Machine-learning estimates for possibly hypothetical materials (not first-principles results)

We ran an ML model of a dielectric-dependent hybrid+SOC on PbTiO3/Sr0.5Pb0.5Sn0.75Ge0.25O3 on SrTiO3(001) (remark: this method failed a lab check) and found that its conduction band offset of Sr0.5Pb0.5Sn0.75Ge0.25O3 with respect to PbTiO3 is -0.01 eV.

When the NaTa0.5Nb0.5O3–PbTiO3 heterointerface grown on LaYO3(001) is calculated with an ML model of a dielectric-dependent hybrid+SOC (remark: this method failed a lab check), the conduction band offset of PbTiO3 with respect to NaTa0.5Nb0.5O3 is -0.11 eV.

We ran an ML model of a dielectric-dependent hybrid+SOC on the PbTi0.25Ge0.75O3–LaAlO3 heterointerface grown on Sr0.5Pb0.5Ti0.75Ge0.25O3(001) (remark: this method failed a lab check) and found that its conduction band offset of LaAlO3 with respect to PbTi0.25Ge0.75O3 is 1.84 eV.

When the β-Al1.5In0.25Ga0.25O3–β-Al1.25In0.25Ga0.5O3 heterointerface grown on β-Al0.75Ga1.25O3(010) is calculated with an ML model of a dielectric-dependent hybrid+SOC (remark: this method failed a lab check), the conduction band offset of β-Al1.25In0.25Ga0.5O3 with respect to β-Al1.5In0.25Ga0.25O3 is -0.24 eV.